# Estimates from a network trained on simulations for materials that may not exist

ML-r2SCAN+rVV10 with HSE06 band edges run on CaAl2S4 (P4/nbm), antisite Al on the Ca sublattice (AlCa), Δμ at the growth limit of lowest defect ΔHf (remark: further charges may be stable) finished: formation energy with Fermi level at valence band top (charge +1) = -0.19 eV
ML-r2SCAN with HSE06 band edges run on AcCuS2 (P21/c), Cu on Ac's site, in the growth that favours it most (remark: further charges may be stable) finished: formation energy with Fermi level at valence band top (charge +1) = 1.91 eV
ML-r2SCAN with HSE06 band edges run on La2O2Se (P-3m1), O vacancy, in the growth that favours it most (remark: further charges may be stable) finished: formation energy with Fermi level at valence band top (charge +1) = -2.03 eV
ML-r2SCAN+rVV10 with HSE06 band edges run on BaB2Se4 (Cc), Si on B's site, in the growth that favours it most (remark: further charges may be stable) finished: formation energy with Fermi level at valence band top (charge +1) = -0.02 eV
ML-r2SCAN with HSE06 band edges run on Ca5MgO6 (P-3m1), Cr on Mg's site, in the growth that favours it most (remark: further charges may be stable) finished: formation energy with Fermi level at valence band top (charge +1) = -2.82 eV
ML-r2SCAN with HSE06 band edges run on Ta2InCuSnRu (I-42d), interstitial H, in the growth that favours it most (remark: further charges may be stable) finished: formation energy with Fermi level at valence band top (charge +1) = 0.58 eV
ML-r2SCAN+rVV10 with HSE06 band edges run on ReTcTe4 (P-1), substitutional Li impurity at the Tc site (LiTc), Δμ at the growth limit of lowest defect ΔHf (remark: further charges may be stable) finished: formation energy with Fermi level at valence band top (charge +1) = 1.54 eV
ML-r2SCAN+rVV10 with HSE06 band edges run on P (Cmce), interstitial H, in the growth that favours it most (remark: further charges may be stable) finished: formation energy with Fermi level at valence band top (charge +1) = 1.58 eV
ML-r2SCAN with HSE06 band edges run on LaOF (P4/nmm), H interstitial defect (H_i), Δμ at the growth limit of lowest defect ΔHf (remark: further charges may be stable) finished: formation energy with Fermi level at valence band top (charge +1) = -1.65 eV
ML-r2SCAN with HSE06 band edges run on Hf3N4 (I-43d), H interstitial defect (H_i), Δμ at the growth limit of lowest defect ΔHf (remark: further charges may be stable) finished: formation energy with Fermi level at valence band top (charge +1) = 0.87 eV
ML-r2SCAN with HSE06 band edges run on Pb3ZrTi2O9 (Cm), substitutional Al impurity at the Ti site (AlTi), Δμ at the growth limit of lowest defect ΔHf (remark: further charges may be stable) finished: formation energy with Fermi level at valence band top (charge +1) = 1.41 eV
ML-r2SCAN with HSE06 band edges run on TbPdSb (F-43m), substitutional Se impurity at the Sb site (SeSb), Δμ at the growth limit of lowest defect ΔHf (remark: further charges may be stable) finished: formation energy with Fermi level at valence band top (charge +1) = 1.27 eV